compound & functional & smallest cross-interface atomic separation [Å] \\
\hline
Li$_2$Se (111) (Fm-3m)/Cu$_2$ZnSiTe$_4$ (110) (I-42m) interface & ML-r²SCAN+rVV10 & 2.35 \\
NdGa$_2$ (10-12) (P6/mmm)/AlN (10-10) (P6$_3$mc) interface & ML-r²SCAN+rVV10 & 2.22 \\
I41/amd TiO2(101) on I4/mmm Li2CN2(100) & ML-r²SCAN+rVV10 & 1.90 \\
ZrO$_2$ (001) (P4$_2$/nmc)/MgSb$_2$O$_6$ (100) (P4$_2$/mnm) interface & ML-r²SCAN+rVV10 & 1.92 \\
TiO$_2$ (112) (I4$_1$/amd)/Cu$_2$SnTe$_3$ (101) (Imm2) interface & ML-r²SCAN+rVV10 & 2.00 \\
YPd$_3$ (110) (Pm-3m)/MnGa (101) (P4/mmm) interface, lattice match 2 & ML-r²SCAN+rVV10 & 2.51 \\
Sm$_2$O$_2$S (0001) (P-3m1)/Ba$_2$NF (10-14) (R-3m) interface & ML-r²SCAN+rVV10 & 2.40 \\
SnTe (100) (Fm-3m)/CuAu$_3$ (100) (Pm-3m) interface & ML-r²SCAN+rVV10 & 2.67 \\
NbN (100) (Fm-3m)/WP$_2$ (010) (Cmc2$_1$) interface & ML-r²SCAN+rVV10 & 2.51 \\
WSi$_2$ (001) (I4/mmm)/BaTiO$_3$ (100) (P4mm) interface & ML-r²SCAN+rVV10 & 1.68 \\
WB (001) (I4$_1$/amd)/La$_2$O$_3$ (0001) (P-3m1) interface & ML-r²SCAN+rVV10 & 1.92 \\
MnS (100) (Fm-3m)/BaHfN$_2$ (001) (P4/nmm) interface & ML-r²SCAN+rVV10 & 2.18 \\
CuAlSe$_2$ (101) (I-42d)/MgO (100) (Fm-3m) interface & ML-r²SCAN+rVV10 & 1.82 \\
CuScS$_2$ (11-20) (P3m1)/Co$_2$FeAl (100) (Fm-3m) interface & ML-r²SCAN+rVV10 & 2.20 \\
CaPdF$_6$ (01-12) (R-3)/Ag$_2$SiO$_3$ (010) (P2$_1$2$_1$2$_1$) interface, lattice match 2 & ML-r²SCAN+rVV10 & 2.13 \\
P63/mmc Co(10-10) on R-3m RbTbSe2(0001) & ML-r²SCAN+rVV10 & 3.41 \\